Estimated by a model fitted to DFT

Compound	Space group	Case	Theory	Remark	Result
monoclinic HfO2	P21/c	Be on Hf's site next to N on O's site	ML-DFT-HSE06	shallow levels aren't counted	transition level above valence band (0/-3) 2.75 eV
ZnTe	-	Cuᵢ-Ta_Zn pair	estimated DFT-HSE06	shallow levels aren't counted	transition level above valence band (+2/+1) 1.3 eV
m-ZrO₂	-	Niᵢ-Hᵢ pair	estimated DFT-HSE06	-	binding energy (positive if they attract) (between neutral defects) 1.04 eV
monoclinic HfZrO₄	Pc	Oᵢ-La_Zr pair, alloy in an ordered configuration	estimated DFT-HSE06	-	binding energy (positive if they attract) (La_Zr(0) + O_i(+2) → La_Zr–O_i(+2)) 0.87 eV